Please note that all values here are machine-learned estimates of the indicated method's results, not actual calculations or measurements. Some random noise has been added.

Result for the Nb interstitial immediately neighbouring Pd substituting for Hf in HfO2 (Pca21), estimated HSE06 level, pair binding strength (energy by which the neutral pair lies below its separate neutral constituents): about 8.4 eV.
The pair binding energy (energy of the isolated neutral defects minus that of the neutral pair) that estimated HSE06 assigns to C with a vacancy left by a missing C atom sitting right next to Ni at a site normally held by C is 7.4 eV.
For the Au(001)/NiGe(011) (MnP structure) boundary decorated with 3.7 atoms of C per square nanometre (remark: this method has passed no lab check, and failed one on pairs that react), the work of adhesion (energy per area to part the interface into relaxed surfaces, leaving the impurity where the energy is lower) expected from estimated r2SCAN+rVV10 is 2.3 J/m².
Applied to Mg on a host lattice site at the junction of amorphous Sc2O3 and Si3Ge(001) (remark: an idealized interface; a learned potential made the glass), estimated r2SCAN gives the segregation energy as -1.6 eV.
Checked the estimated r2SCAN relaxed film-substrate work of separation for an interface holding 3.8e14 O atoms per square centimetre between Mg(0001) and TiB(210) (FeB structure) (remark: not checked against measurements) and got 1.54 J/m2.
